## CuCoMoO4 in C2/m, no. 12
ML-r2SCAN+U results
spacing between the uppermost valence band and the next one of like spin: 0.05 eV

## Fr3PuF7 in Cm, no. 8
ML-r2SCAN results
spacing between the uppermost valence band and the next one of like spin: 0.05 eV

## C28H28CuI2O8 in P-1, no. 2
ML-r2SCAN+rVV10 results
spacing between the uppermost valence band and the next one of like spin: 0.37 eV

## Mn4Sb2O9 in P3c1, no. 158
ML-r2SCAN+U results
spacing between the uppermost valence band and the next one of like spin: 0.01 eV

## Rb3Ba2NpTe6 in C2/m
ML-r2SCAN+rVV10 results
spacing between the uppermost valence band and the next one of like spin: 0.02 eV

## kaliochalcite (KCu2H3S2O10)
ML-r2SCAN+U results
spacing between the uppermost valence band and the next one of like spin: 0.06 eV

## Re2GeCl12 in P2_1/m, no. 11
ML-r2SCAN+rVV10 results
spacing between the uppermost valence band and the next one of like spin: 0.00 eV

## YMnAgBr6 in P-31c, no. 163
ML-r2SCAN+U+rVV10 results
spacing between the uppermost valence band and the next one of like spin: 0.00 eV